{"compound": "amorphous Ge₀.₈Ho₀.₂O₁.₉/GaN", "method": "ML-r²SCAN with hybrid band edges", "remark": "a learned potential made the glass; this method failed a lab check; 4f levels left out", "electron barrier [eV]": 1.11}
{"compound": "glassy B₀.₅₆Al₀.₄₄OxNy (N/(N+O) = 0.79)", "method": "ML-DFT (r2SCAN)", "remark": "a learned potential made the glass", "static dielectric constant": 8.1}
{"compound": "FeInMg₂Sr", "space_group": "I4mm", "method": "ML-DFT (r2SCAN)", "bulk modulus [GPa]": 40.4}
{"compound": "ZrBi on AlP(001)", "method": "ML-r²SCAN with HSE06 band edges", "remark": "this method failed a lab check", "electron barrier [eV]": 0.42}
{"compound": "Co", "space_group": "Fm-3m", "system": "dilute Nb solute", "method": "ML-DFT (r2SCAN)", "heat of solution from its element [eV]": 0.07}
{"compound": "amorphous Ti42Mg31Al27 oxide", "method": "ML-DFT (r2SCAN)", "remark": "a learned potential made the glass", "static dielectric constant": 16.1}
{"compound": "amorphous Pr₀.₈Si₀.₂O₀.₆₄N₀.₆₄/Ge", "method": "ML-r²SCAN with hybrid band edges", "remark": "a learned potential made the glass; this method failed a lab check; 4f levels left out", "electron barrier [eV]": 1.60}
{"compound": "junction between GaAs and InGaAs (6.25% In) grown on GaAs(001)", "method": "ML-HSE06 with spin–orbit coupling", "remark": "this method failed a lab check", "hole barrier from the first layer into the second [eV]": -0.03}
{"compound": "Ho2MgRu2Ge3", "space_group": "Cmcm", "method": "ML-DFT (r2SCAN)", "bulk modulus [GPa]": 112}
{"compound": "BiClHgO₂ (110)", "space_group": "C2/c", "method": "ML-r²SCAN+D4", "ionization energy [eV]": 6.51}
{"compound": "junction between K₀.₅Ag₀.₅NbO₃ and PbTiO₃ grown on GdScO₃(001)", "method": "an ML model of a dielectric-dependent hybrid with spin–orbit coupling", "remark": "this method failed a lab check", "hole barrier from the first layer into the second [eV]": -0.70}
{"compound": "amorphous Ta48Si29Hf23 oxide", "method": "ML-r²SCAN+rVV10", "remark": "a learned potential made the glass", "formation energy [eV/atom]": -3.14}
{"compound": "VN on CdS(0001)", "method": "ML-DFT (r2SCAN)", "interface energy [J/m²]": 0.33}
{"compound": "Ag₄As₃O₂₄SbW₄ (120)", "space_group": "P222", "method": "ML-r²SCAN+rVV10", "surface energy [J/m2]": 0.78}
{"compound": "Sr0.5Ca0.5SnO3/Ba0.5Sr0.5Zr0.25Hf0.75O3 on SrTiO3(001)", "method": "an ML model of a dielectric-dependent hybrid with spin–orbit coupling", "remark": "this method failed a lab check", "electron barrier from the first layer into the second [eV]": 1.22}
{"compound": "CoFe₂Mo₂O₁₆Ra₄Rh₂", "space_group": "Fm3̄m", "method": "ML-r²SCAN+U", "mean electron mass [m_e]": 3.9}